{"compound": "amorphous aluminum barium zirconium gallium oxide (Al0.81Ba0.08Zr0.06Ga0.05O1.49)", "method": "ML-r²SCAN", "remark": "a learned potential made the glass", "total dielectric constant (electronic + ionic)": 9.8}
{"compound": "AgGa2AsTe2", "space_group": "I-4m2", "system": "N on Te's site", "method": "ML-r²SCAN with HSE06 band edges", "remark": "further charges may be stable", "(0/−) charge transition level above the VBM [eV]": 0.04}
{"compound": "Sr2CaV2O8", "space_group": "R-3m", "system": "(0001) surface", "method": "ML-r²SCAN", "ionisation energy [eV]": 4.95}
{"compound": "amorphous Se-Te-As-Ge (24 at.% Te, 16 at.% As and 15 at.% Ge, balance Se)", "method": "ML-HSE", "remark": "a learned potential made the glass", "predicted electronic band gap ignoring tail states [eV]": 1.88}
{"compound": "Zn2Al2SnAs4Se", "space_group": "I-4m2", "method": "ML-HSE", "predicted energy band gap [eV]": 1.52}
{"compound": "MnGa(001) (P4/mmm)/NaBr(100) (Fm-3m) stack", "method": "ML-r²SCAN+rVV10 with HSE06 band edges", "remark": "this method failed a lab check", "electron barrier height [eV]": 1.32}
{"compound": "Ca3RhAs3", "space_group": "Cmme", "method": "ML-r²SCAN", "E_form [eV atom⁻¹]": -1.09}
{"compound": "RhPt2", "space_group": "Immm", "method": "ML-r²SCAN+rVV10", "predicted energy band gap [eV]": 0.00}